Surrogate-model predictions

Formula & Method & Remark & Result \\
\hline
Co2FeAl(110) with a Nb(100) overlayer & ML-estimated r2SCAN+rVV10 & - & work of interfacial separation 4.08 J/m² \\
TiGe2(001) with a TaO2(100) overlayer & ML-estimated r2SCAN+rVV10 & - & work of interfacial separation 1.67 J/m² \\
ZrMo2(110) with a Pd(111) overlayer & ML-estimated r2SCAN+rVV10 & - & work of interfacial separation 5.14 J/m² \\
SrSnO3(001) with a LaLuO3(001) overlayer & ML-estimated r2SCAN+rVV10 & - & work of interfacial separation 2.92 J/m² \\
LaMg3(100) with a HfTe3(001) overlayer & ML-estimated r2SCAN+rVV10 & - & work of interfacial separation 1.69 J/m² \\
PtAl(110) with an Al(110) overlayer & ML-estimated r2SCAN+rVV10 & - & work of interfacial separation 3.27 J/m² \\
Fd-3m LaRh2(100) on I-42m Cu2WS4(001) & ML-estimated r2SCAN+rVV10 & this method failed a lab check: work of separation & work of interfacial separation 1.73 J/m² \\
W(110) on Al2O3(100) (β-gallia structure) & ML-estimated r2SCAN+rVV10 & this method failed a lab check: a work of adhesion's change between two substrates & work of separation (WoS) 0.78 J/m² \\
BP(111)B with a CaAg(001) overlayer & ML-estimated r2SCAN+rVV10 & this method failed a lab check: work of separation & work of interfacial separation 2.22 J/m² \\
NbB2(10-11) with a LaRu2(110) overlayer & ML-estimated r2SCAN+rVV10 & - & work of interfacial separation 3.9 J/m² \\
PtCoO2(01-12) with an InTe(110) overlayer & ML-estimated r2SCAN+rVV10 & - & work of interfacial separation 1.31 J/m² \\
I41md NbP(001) on Pbam Pb3O4(100) & ML-estimated r2SCAN+rVV10 & this method failed a lab check: work of separation & work of interfacial separation 3.37 J/m² \\
Fm-3m Pt(110) on Fm-3m Co(100) & ML-estimated r2SCAN+rVV10 & - & work of interfacial separation 4.43 J/m² \\
Pm-3m Ni3Si(110) on Fm-3m ZrC(100) & ML-estimated r2SCAN+rVV10 & - & work of interfacial separation 4.22 J/m² \\
ZrO2-ended BaZrO3(001) covered by Ni(111) & ML-estimated r2SCAN+rVV10 & this method failed a lab check: a work of adhesion's change between two substrates & work of separation (WoS) 1.53 J/m² \\
LaPb3(100) with a Zr3Te(100) overlayer & ML-estimated r2SCAN+rVV10 & - & work of interfacial separation 1.82 J/m² \\
Pm-3m TmAu(110) on I4/mmm HfH2(101) & ML-estimated r2SCAN+rVV10 & - & work of interfacial separation 2.04 J/m² \\
Zr5Ge3(10-10) with a TiW(110) [bcc (110)] overlayer & ML-estimated r2SCAN+rVV10 & - & work of interfacial separation 4.38 J/m² \\
NbTe2(20-1) with a LaZn5(0001) overlayer & ML-estimated r2SCAN+rVV10 & - & work of interfacial separation 1.16 J/m² \\
Pa(110) with a Ta2AlC(0001) overlayer & ML-estimated r2SCAN+rVV10 & - & work of interfacial separation 4.67 J/m² \\
NbO(110) covered by Ta(110) & ML-estimated r2SCAN+rVV10 & this method has passed no lab check, and failed one on pairs that react & work of separation (WoS) 3.89 J/m² \\
NdOCl(001) with a ScF3(100) overlayer & ML-estimated r2SCAN+rVV10 & - & work of interfacial separation 0.78 J/m² \\
AlB2(0001) with a ScAl3(100) overlayer & ML-estimated r2SCAN+rVV10 & - & work of interfacial separation 2.98 J/m² \\
NiAl(110) with a CuAl2(101) overlayer & ML-estimated r2SCAN+rVV10 & - & work of interfacial separation 2.9 J/m² \\
Bi2GeO5(110) with a Xe(100) overlayer & ML-estimated r2SCAN+rVV10 & - & work of interfacial separation 0.17 J/m² \\
MnPS3(001) with a 4H SiC(0001)A overlayer & ML-estimated r2SCAN+rVV10 & - & work of interfacial separation 1.37 J/m² \\
Nb3Se4(10-10) with a ThNi2(10-10) overlayer & ML-estimated r2SCAN+rVV10 & - & work of interfacial separation 2.04 J/m² \\
P63/mmc MoTe2(0001) on Fdd2 PdF4(010) & ML-estimated r2SCAN+rVV10 & - & work of interfacial separation 1.04 J/m² \\
Pt(100) with a TbZn(110) overlayer & ML-estimated r2SCAN+rVV10 & - & work of interfacial separation 4.81 J/m² \\
P4/mbm Nb3Si2(111) on P63/mmc Hf(10-11) & ML-estimated r2SCAN+rVV10 & - & work of interfacial separation 4.19 J/m² \\
Cu(110) with a PmPo(100) overlayer & ML-estimated r2SCAN+rVV10 & - & work of interfacial separation 1.87 J/m² \\
RbAlF4(001) with an Ir3Si(001) overlayer & ML-estimated r2SCAN+rVV10 & this method failed a lab check: work of separation & work of interfacial separation 0.3 J/m² \\